Compound; Symmetry; System; Functional; Valence band maximum below the vacuum level [eV]
orthorhombic CrSF; #59; (001) facet; ML-r2SCAN+rVV10; 6.79
CoAl2O4; Imma; (001) surface; ML-r2SCAN; 6.88
ZnSc2O4; Fd-3m; (100) surface; ML-r2SCAN+rVV10; 5.75
monoclinic lithium indium oxide (LiInO2); #14; (100) facet; ML-r2SCAN+rVV10; 5.91
PbZr2GeO8; I-42m; (110) surface; ML-r2SCAN; 7.38
orthorhombic NaLiGe2Sb2S6; #64; (111) facet; ML-r2SCAN; 5.05
BO(OH); Pnma; (100) surface; ML-r2SCAN+rVV10; 7.98
monoclinic InGaBr3; #7; (010) facet; ML-r2SCAN+rVV10; 6.23
tetragonal Ti2SiO6; #82; (100) facet; ML-r2SCAN; 8.23
tetragonal barium metatantalate (BaTa2O6); #123; (100) facet; ML-r2SCAN; 6.11
tetragonal Ca2ZrO4; #139; (001) facet; ML-r2SCAN; 4.97
monoclinic Li2Rh2US6; #12; (31-1) facet; ML-r2SCAN; 4.77
trigonal AlCdSi2AsS3; #156; (11-20) facet; ML-r2SCAN; 5.49
orthorhombic Al2VO4; #74; (010) facet; ML-r2SCAN+U; 3.87
rhombohedral CaPd3O7; #148; (0001) facet; ML-r2SCAN+rVV10; 5.14
orthorhombic RhOF; #62; (100) facet; ML-r2SCAN; 6.38
Cd3TeSe2; P63/mmc; (10-10) surface; ML-r2SCAN+rVV10; 5.58
monoclinic Na2ScCrS4; #10; (001) facet; ML-r2SCAN; 2.47
orthorhombic cesium monoantimonide (CsSb); #19; (011) facet; ML-r2SCAN+rVV10; 2.11
C7H7ClN4O; P-1; (100) surface; ML-r2SCAN; 5.81
rhombohedral RbZnI3; #148; (0001) facet; ML-r2SCAN; 6.06
Cd3ZnSe4; I-42m; (102) surface; ML-r2SCAN+rVV10; 5.97
orthorhombic tellurium dioxide (TeO2); #26; (110) facet; ML-r2SCAN+rVV10; 6.54
orthorhombic Sc3InS6; #36; (110) facet; ML-r2SCAN; 6.32
orthorhombic Zn3Mn2O7; #36; (111) facet; ML-r2SCAN+U; 6.42
monoclinic Sr3Ga2P4; #15; (010) facet; ML-r2SCAN+rVV10; 3.65
monoclinic NaAl2AsH2O7; #8; (010) facet; ML-r2SCAN; 6.52
rhombohedral Ra8Mg18HgO27; #166; (0001) facet; ML-r2SCAN; 2.54
orthorhombic CoNbO4; #74; (121) facet; ML-r2SCAN+U+rVV10; 6.59
monoclinic CoCrO3; #15; (110) facet; ML-r2SCAN+U; 5.67
orthorhombic Mn7VNi14BiO32; #55; (110) facet; ML-r2SCAN; 4.95
BaBeTiO4; P63; (10-10) surface; ML-r2SCAN; 5.48